Estimates from a network trained on simulations for materials that may not exist:

LiEr(SO4)2 (#11) / ML-r2SCAN / vibrational free energy (50 K): 93.2 meV/atom
CaRhGe4 (#216) / ML-r2SCAN / plasmonic quality −ε1/ε2 at 633 nm: 0.17
tetragonal InGaP2(100) [zincblende (110)]/SiO2(101) [I-42d] stack / ML-r2SCAN+rVV10 / shortest distance across: 1.82 Å
CoRh2S4 (Fd-3m), (100) surface, from the bulk band edges / ML-HSE06 / electron affinity: 4.91 eV
cubic In2O3(100)/cubic RuS2(100) stack / ML-r2SCAN+rVV10 / interface dipole: 0.12 eV
Ba2Cu2Al (#166) / ML-r2SCAN+rVV10 / magnetisation: 0.037 T
LaBa11 (P4/mmm) / ML-r2SCAN / sunlight absorbed by an opaque piece: 40.3 %
Si3Ni2 (Fm-3m) / ML-r2SCAN / zero point energy: 50.6 meV/atom
SrV2O6 (#12) / ML-r2SCAN+rVV10 / Poisson ratio: 0.239
SrMoO4(001)–NiAl(110) interface / ML-r2SCAN+rVV10 (remark: this method failed a lab check) / contact angle: 132 degrees
Sc32Ni8Sn21Te3 (Pmm2) / ML-r2SCAN / cohesive energy: 4.53 eV/atom
Mn2Be4As2S (#38) / ML-r2SCAN / elastic constant (C11): 167 GPa
C2O2I2 (#61) / ML-r2SCAN+rVV10 shifted to the HSE06 gap / onset of direct absorption at 10 per μm: 3.26 eV
SrMnO2Br (#63), at 300 K / ML-r2SCAN+U / lattice thermal conductivity (c): 11.0 W/(m K)
LaBa4Ga (#12) / ML-r2SCAN / sunlight absorbed by an opaque piece: 43.0 %
Sr2Rh3Si (#26) / ML-r2SCAN / states at Fermi level: 0.487 per eV per atom
BaTi3Ga5 (#123) / ML-r2SCAN / reflectance (550 nm): 50.9 %
Ca16GdY7In8O32 (#4) / ML-r2SCAN / highest polar longitudinal frequency: 615 cm-1
Sc2Zn15Sb2 (#161) / ML-r2SCAN / interband ε2 (3 eV): 22.5
BaPtIrO6 (C2) / ML-r2SCAN / zero point energy: 66.0 meV/atom
Ca2O(SO4) (#12) / ML-r2SCAN shifted to the HSE06 gap / estimated onset above band gap: 0.439 eV
ZrYZn2 (#11) / ML-r2SCAN / interband ε2 (5 eV): 7.15
La6Co2Al (#71) / ML-r2SCAN / highest plasma frequency: 2.15 eV
Pd8PtZn2 (#12) / ML-r2SCAN / interband ε2 (0.5 eV): 123
Ca6In4AgAu (#65) / ML-r2SCAN / resistivity times mean free path: 14.9 ×10⁻¹⁶ Ω m²
Sc3Rh2Pt (#123) / ML-r2SCAN / hydrostatic bulk modulus: 150 GPa
BaRaCd2Ni2F12 (P-1) / ML-r2SCAN+U / hydrostatic bulk modulus: 64 GPa
C8H6BrCl3O (#2) / ML-HSE06 / estimated least direct gap: 4.68 eV
RbHg2InS4 (I222), S vacancy, in the growth that favours it most / ML-r2SCAN+rVV10 with HSE06 band edges (remark: further charges may be stable) / formation energy with Fermi level at valence band top (charge +2): -0.62 eV
BiCoMoO6 (#79) / ML-r2SCAN shifted to the HSE06 gap / refractive index at 589 nm (across c): 2.75
Rb2Cu(OH)4 (#33) / ML-r2SCAN / elastic constant (C13): 20 GPa
MnAl2SeS3 (#1) / ML-r2SCAN / hydrostatic bulk modulus: 43 GPa